Estimates for ideal, clean interfaces

IrGe4(0001) deposited on YbHg(111)
functional: surrogate r2SCAN+rVV10
work per unit area to separate the interface into two free surfaces: 2.15 J/m2

CsPbCl3(110) deposited on Gd3BiO3(100)
functional: surrogate r2SCAN+rVV10
work per unit area to separate the interface into two free surfaces: 0.55 J/m2

Ni3B(010) deposited on VH2(110)
functional: surrogate r2SCAN+rVV10
work per unit area to separate the interface into two free surfaces: 4.47 J/m2

Pm-3m LaCd(110) on Fm-3m Ag(100)
functional: surrogate r2SCAN+rVV10
work per unit area to separate the interface into two free surfaces: 2.02 J/m2

triclinic HfZrO4(001) [baddeleyite (001)] deposited on hexagonal CdSe(10-10)
functional: surrogate r2SCAN+rVV10
work per unit area to separate the interface into two free surfaces: 0.53 J/m2

Cmcm TlI(010) on I-42d CuGaSe2(101)
functional: surrogate r2SCAN+rVV10
work per unit area to separate the interface into two free surfaces: 0.36 J/m2

V3B2(110) deposited on Ti2GaC(0001)
functional: surrogate r2SCAN+rVV10
work per unit area to separate the interface into two free surfaces: 5.42 J/m2

KZnF3(100) deposited on Rh2O3(100)
functional: surrogate r2SCAN+rVV10
work per unit area to separate the interface into two free surfaces: 1.15 J/m2

TiSi(001) deposited on HoHg(110)
functional: surrogate r2SCAN+rVV10
work per unit area to separate the interface into two free surfaces: 2.33 J/m2

Ga(001) deposited on Cu3Al(100)
functional: surrogate r2SCAN+rVV10
work per unit area to separate the interface into two free surfaces: 2.23 J/m2

I4/mcm Pt3Ge(211) on P212121 BaGeO3(001)
functional: surrogate r2SCAN+rVV10
remark: this method failed a lab check: work of separation
work per unit area to separate the interface into two free surfaces: 1.05 J/m2

Fe2B(001) deposited on RbNdSe2(0001)
functional: surrogate r2SCAN+rVV10
remark: this method failed a lab check: work of separation
work per unit area to separate the interface into two free surfaces: 0.4 J/m2

AlTi4N3(0001) deposited on CaAg(111)
functional: surrogate r2SCAN+rVV10
work per unit area to separate the interface into two free surfaces: 2.36 J/m2

Fm-3m Ir(110) on I-42d AgInS2(110)
functional: surrogate r2SCAN+rVV10
remark: this method failed a lab check: work of separation
work per unit area to separate the interface into two free surfaces: 2.44 J/m2

Mg(10-11) deposited on LaPb3(100)
functional: surrogate r2SCAN+rVV10
work per unit area to separate the interface into two free surfaces: 1.23 J/m2

t-ZrO2(101) deposited on OsAs2(010)
functional: surrogate r2SCAN+rVV10
work per unit area to separate the interface into two free surfaces: 0.73 J/m2

HfRu(110) deposited on CoSb3(110)
functional: surrogate r2SCAN+rVV10
remark: this method failed a lab check: work of separation
work per unit area to separate the interface into two free surfaces: 2.79 J/m2

Pd(111) deposited on HfO2(001) (Pbca)
functional: surrogate r2SCAN+rVV10
remark: this method failed a lab check: work of separation
work per unit area to separate the interface into two free surfaces: 1.43 J/m2

Ir(111) deposited on CuSe2(010)
functional: surrogate r2SCAN+rVV10
work per unit area to separate the interface into two free surfaces: 2.19 J/m2

Pt(111) deposited on IrAs3(110)
functional: surrogate r2SCAN+rVV10
remark: this method failed a lab check: work of separation
work per unit area to separate the interface into two free surfaces: 2.87 J/m2

KTbS2(10-14) deposited on LiO(10-10)
functional: surrogate r2SCAN+rVV10
work per unit area to separate the interface into two free surfaces: 0.59 J/m2

Ag(110) deposited on LiRhO2(10-14)
functional: surrogate r2SCAN+rVV10
remark: this method failed a lab check: work of separation
work per unit area to separate the interface into two free surfaces: 1.45 J/m2

cubic TaN(100) deposited on Ag3Sn(001)
functional: surrogate r2SCAN+rVV10
work per unit area to separate the interface into two free surfaces: 1.35 J/m2

HfH2(101) deposited on NiSb(10-11)
functional: surrogate r2SCAN+rVV10
work per unit area to separate the interface into two free surfaces: 2.43 J/m2

Cd(0001)/Pd2Si(11−21) interface
functional: surrogate r2SCAN+rVV10
remark: this method has passed no lab check, and failed one on pairs that react
reversible work per unit area to separate the interface into two free surfaces: 1.78 J/m2

Nb2C(100) deposited on FeAl6(001)
functional: surrogate r2SCAN+rVV10
work per unit area to separate the interface into two free surfaces: 4.28 J/m2

AgAlTe2(110) deposited on CuBSe2(110)
functional: surrogate r2SCAN+rVV10
work per unit area to separate the interface into two free surfaces: 0.33 J/m2

cubic SrZrO3(110) deposited on ZrS3(001)
functional: surrogate r2SCAN+rVV10
work per unit area to separate the interface into two free surfaces: 0.42 J/m2

Sr(10-10) deposited on Li(111)
functional: surrogate r2SCAN+rVV10
work per unit area to separate the interface into two free surfaces: 0.83 J/m2

Ti3AlC(100) deposited on Tb(0001)
functional: surrogate r2SCAN+rVV10
work per unit area to separate the interface into two free surfaces: 2.77 J/m2

NbAu2(11-20) deposited on TiGe2(111)
functional: surrogate r2SCAN+rVV10
work per unit area to separate the interface into two free surfaces: 2.62 J/m2

MnGa(001) deposited on ZrOS(110)
functional: surrogate r2SCAN+rVV10
remark: this method failed a lab check: work of separation
work per unit area to separate the interface into two free surfaces: 1.86 J/m2